Within ML-DFT-r2SCAN, CuAl6Si2 in P-62m is found to have a colour parameter L* of 89.3.
K6Ba3Tl4Ge5O24 in P2_1 was studied in ML-r2SCAN+SOC, where its spin splitting ΔCB equals 0.0 meV.